All results below come from a machine-learned surrogate that estimates what the named method would give; none is a calculation or measurement. Some random noise has been added.

Our ML-HSE06 estimate of the defect binding energy (pair and separate parts all uncharged, positive means bound) for the N-on-O substitution directly beside N at an interstitial site in SnO (P4/nmm) is about 0.7 eV.
If ML-HSE06 is used for the 1NN complex of the Nb_Zn substitutional defect with the N-on-O substitution in wurtzite ZnO, the resulting neutral-state binding energy is about 3.4 eV.
Note that the ML-HSE06 association energy (energy released on pairing, with all species neutral) for one Ni atom in an interstitial position paired with an extra F atom between lattice sites at nearest-neighbour distance in AlAs (F-43m) is 1.3 eV.
Going by ML-HSE06, the defect binding energy (pair and separate parts all uncharged, positive means bound) for a single Au atom replacing Al adjacent to the Au-on-La substitution in rhombohedral LaAlO3 should be about 0.7 eV.
The entry for the nearest-neighbour configuration of one Ta atom in an interstitial position and Sb at a site normally held by Ce in CeO2 (Fm-3m) records the ML-HSE06 neutral-pair binding energy (positive when the pair is more stable than its separate neutral parts) as 2.01 eV.
The pairwise binding energy that ML-HSE06 assigns to a pair of adjacent defects in TiO2 (P42/mnm) comprising one Hf atom in place of a host Ti atom and an interstitial H atom (remark: all defects neutral) is about 1.0 eV.
With the ML-HSE06 functional, the binding energy (separated minus paired, all defects neutral) for Sb at a site normally held by O and a single Br atom replacing O on neighbouring sites in In2O3 (Ia-3) works out to 0.56 eV.
At the ML-HSE06 level, the neutral binding energy (referenced to the two isolated neutral defects, positive if pairing is favoured) for the nearest-neighbour configuration of the Sn-on-N substitution and one Mn atom in an interstitial position in orthorhombic Si2N2O is 4.9 eV.
If ML-HSE06 is used for Si2N2O (Cmc21) with C occupying one O site sitting right next to Pt at an interstitial site, the resulting defect-pair binding energy (all species neutral, positive for attraction) is 5.39 eV.
Question: For the 1NN complex of interstitial Pt with Ti substituting for Si in Si2N2O, what is the pair binding energy (neutral charge states, negative if unbound) in ML-HSE06? Answer: 2.2 eV.
Entry for the Ba_Ga substitutional defect with Pd at an interstitial site as its nearest neighbour in GaAs: ML-HSE06 neutral-state binding energy = about 1.8 eV.
Within ML-HSE06, the pair dissociation energy (energy needed to split the neutral pair into isolated neutral defects) for a defect pair in Ga2O3 with a single La atom replacing Ga next to interstitial Ta comes to about -0.05 eV.
Note on Ni substituting for Zn in the first coordination shell of Cu at an interstitial site in zinc-blende ZnS: neutral-pair binding energy with ML-HSE06 is 0.9 eV.
This section concerns Li occupying one Mo site in the first coordination shell of interstitial W in bulk 2H-MoS2, whose pair binding strength (energy by which the neutral pair lies below its separate neutral constituents) in ML-HSE06 is 3.7 eV.
The ML-HSE06 value of the pairing energy (isolated neutral defects minus neutral pair, positive if bound) for Li occupying one Ce site and a single As atom replacing O side by side in CeO2 (Fm-3m) is 4.6 eV.
Result for one Zn atom in place of a host Sr atom and substitutional Se on the O site side by side in tetragonal SrTiO3, ML-HSE06 level, neutral-state binding energy: 1.88 eV.
Note that the ML-HSE06 pair dissociation energy (energy needed to split the neutral pair into isolated neutral defects) for a single Sb atom replacing O next to the Br-on-O substitution in rhombohedral LaAlO3 is 3.4 eV.
The ML-HSE06 result for the defect-defect binding energy of a pair of adjacent defects in MoS2 (P63/mmc) comprising the V_Mo defect and As on the Mo sublattice (remark: all defects neutral) is 0.9 eV.
